# ML estimates for known or invented materials (not calculations)

With ML-r2SCAN with HSE06's shift, we obtain for a-In₀.₅₂Mg₀.₂₇P₀.₂₁Ox (remark: a learned potential made the glass; this method failed a lab check) an estimated Tauc-plot optical bandgap of 3.26 eV.
Calculations on Cd2W3MoSe8 [P-3m1] (temperature: 300) with ML-r2SCAN+rVV10 yield an isotopically pure average lattice thermal conductivity at room temperature (r2SCAN, BTE) of 7.5 W m-1 K-1.